Machine-learning estimates, not calculations

Task: estimate the ML-r2SCAN+rVV10 result for the β-Co(111)/ScPd3(111) interface.
Answer: work of separation 3.4 J/m²

Q: What does ML-r2SCAN+rVV10 give for the BaAg5(10-10)/HfN(100) interface?
A: The work of separation is 1.6 J/m².

Q: What does ML-r2SCAN+rVV10 give for the LuIr2(111)/ZnSiN2(100) interface (remark: this method failed a lab check: work of separation)?
A: The work of separation is 2.8 J/m².

Q: What does ML-r2SCAN+rVV10 give for Y(0001) deposited on anatase-structured TiO2(001) (remark: this method failed a lab check: a work of adhesion's change between two substrates)?
A: The work of separation is 2.8 J/m².

Task: estimate the ML-r2SCAN+rVV10 result for the Cu2GeTe3(101)/Ga2S3(010) interface (remark: this method failed a lab check: work of separation).
Answer: work of separation 0.5 J/m²

Task: estimate the ML-r2SCAN+rVV10 result for the Dy(0001)/RbTbSe2(11-20) interface (remark: this method failed a lab check: work of separation).
Answer: work of separation 1.2 J/m²

Q: What does ML-r2SCAN+rVV10 give for the ZnGeP2(100)/NiWO4(120) interface?
A: The work of separation is 0.9 J/m².

Q: What does ML-r2SCAN+rVV10 give for the Na(100)/NiMnSb(111) interface?
A: The work of separation is 1.1 J/m².

Task: estimate the ML-r2SCAN+rVV10 result for I4/mmm NbGa3(001) on Fm-3m Th(100).
Answer: work of separation 2.7 J/m²

Q: What does ML-r2SCAN+rVV10 give for P-4m2 CdZnTe2(001) [zincblende (100)] on I4/mmm K2HgO2(001)?
A: The work of separation is 0.3 J/m².

Q: What does ML-r2SCAN+rVV10 give for Be(0001) deposited on Pd2Si(10−11) (remark: this method has passed no lab check, and failed one on pairs that react)?
A: The work of separation is 2.6 J/m².

Q: What does ML-r2SCAN+rVV10 give for the Cu(110)/YF3(101) interface (remark: this method failed a lab check: work of separation)?
A: The work of separation is 0.5 J/m².

Q: What does ML-r2SCAN+rVV10 give for P4/mmm CoPt(100) on P63/mmc AlTi4N3(0001)?
A: The work of separation is 5.7 J/m².

Task: estimate the ML-r2SCAN+rVV10 result for the NdCd(100)/Hf(0001) interface.
Answer: work of separation 2.7 J/m²

Task: estimate the ML-r2SCAN+rVV10 result for the cubic GeTe(100)/KZnF3(100) interface.
Answer: work of separation 0.5 J/m²

Task: estimate the ML-r2SCAN+rVV10 result for the AlAs(110)/CaIn2P2(10-10) interface.
Answer: work of separation 0.9 J/m²